crystal	space group	case	theory	remark	result
amorphous Nb₀.₆₆Ti₀.₃₄O₂.₃₃	-	-	ML-r2SCAN+rVV10	a learned potential made the glass	mass density ρ_m 4.22 g/cm3
BL TcSe₃F	-	-	ML-r2SCAN+rVV10	this method failed a lab check	work of separation W_sep 0.304 J/m^2
FeGa₄(310) surface	I4/m	-	an ML model of the study of adsorption in HSE06+D4 (starting from r2SCAN's structures)	-	adsorption energy ΔE_N calculated with HSE06+D4 0.20 eV
MoCd/ZrO₂	-	-	ML-r2SCAN	a learned potential made the glass; this method failed a lab check	metal gate effective work function 3.90 eV
Cs₇Be₂NbCd₆O₁₄	Pna2₁	-	ML-r2SCAN	-	estimated energy band gap 2.26 eV
SrCa3Y6P2Pt2	P4/nmm	-	ML-r2SCAN, quasi-harmonic to first order	-	r²SCAN orientation-averaged coefficient of linear thermal expansion at room temperature 12.4 10⁻⁶/K
amorphous Sb₉Se₆₇Y₂₄	-	-	ML-r2SCAN+rVV10	a learned potential made the glass	energy of formation from the elements -1.09 eV/atom
La₅Y₂Si₉Ru₁₂O₄₀	Im3̄	-	ML-r2SCAN	without LO-TO splitting	highest optical phonon frequency at Γ 903 cm^-1
AgRhHg	P3m1	-	ML-r2SCAN+rVV10	-	shear elastic modulus 35.5 GPa
amorphous Sn₀.₄₂Ga₀.₃₉Na₀.₁₉O₁.₅₂	-	-	ML-r2SCAN+rVV10	a learned potential made the glass	Young modulus 106 GPa
amorphous B₅₂Ni₄₈	-	-	ML-r2SCAN	a learned potential made the glass; the modulus is about 15% above a fully relaxed glass's	Young modulus 186 GPa
TiIn₂Co₃MoO₁₄	Cc	-	ML-r2SCAN+U and HSE06	-	low-frequency dielectric constant 22.6
PrAgH₁₅C₁₇O₆	P4/nmm	-	ML-HSE06	-	optical permittivity ε_opt 2.91
NiSi (210) covered by RuAl (110)	-	-	ML-r2SCAN+rVV10	this method failed a lab check	W_sep 3.65 J/m^2
NaAgGa₂S₄	I4̄	neutral vacancy on the Ag sublattice, silver chemical potential at its upper limit	ML-r2SCAN	-	defect formation energy 1.17 eV
NaV(PO4)2	C2/m	(100) surface, from the bulk band edges	ML-HSE06	-	ionization potential 9.68 eV
Ru in Ir at 600 K	-	-	ML-r2SCAN	-	free energy of solute segregation to grain boundaries -0.07 eV
amorphous Sr₀.₇₂Si₀.₁₆Y₀.₁₂O₁.₂₂	-	-	ML-HSE06	a learned potential made the glass	estimated bandgap with tail states 4.30 eV
PbI₂ (0001) (P6₃mc) [4H polytype]/CoAsS (120) (Pca2₁) junction	-	-	ML-r2SCAN+rVV10 with HSE06 band edges	-	valence band offset of PbI₂ with respect to CoAsS -0.87 eV
trisodium oxybromide	Pm3̄m	-	ML-r2SCAN	-	r2SCAN-BTE orientationally averaged lattice thermal conductivity at room temperature in the isotopically pure limit 2.18 W m⁻¹ K⁻¹
InCeCa₂	I4̄2d	-	ML-r2SCAN+rVV10	-	average linear thermal expansion coefficient at room temperature 14.7 10⁻⁶/K
TiAl/Ga₂AsSb (001)	-	-	ML-r2SCAN	-	areal energy density of the interface 0.47 J/m^2
Y₄Sn₅Ge₆	P3̄m1	-	ML-r2SCAN	-	shear elastic modulus 32.7 GPa
ZnVO₂	R3̄m	-	ML-r2SCAN+U	-	estimated energy band gap 0.22 eV
Sc3Pt4In	P-6m2	-	ML-r2SCAN	-	plasma frequency ω_p 4.02 eV
Ca₂NiAl₄Si₂	I4/mmm	-	ML-r2SCAN	-	plasma frequency ω_p 2.37 eV
CuMoPtO5	P1	-	ML-r2SCAN+U+rVV10	-	estimated energy band gap 0.46 eV
largely disordered Fe3Mg on amorphous ZrO2	-	-	ML-r2SCAN	a learned potential made the glass	W_sep (unrelaxed) 2.97 J/m^2
LuB₃	Cmmm	neutral vacancy on the Lu sublattice, lutetium chemical potential at its upper limit	ML-r2SCAN	-	defect formation energy 4.26 eV
NiB/α-Ga₂O₃ (0001)	-	-	ML-r2SCAN	-	areal energy density of the interface 0.75 J/m^2
NbTe₂ (101̄) (C2/m)/CdSe (0001)A (P6₃mc) Schottky contact	-	-	ML-r2SCAN+rVV10 with HSE06 band edges	this method failed a lab check	n-type barrier height 0.56 eV
CaSnHfO5	C2/c	Sn on Ca's site, in the growth that favours it most	ML-r2SCAN with HSE06 band edges	further charges may be stable	energy of defect formation with the Fermi level at the gap centre 0.19 eV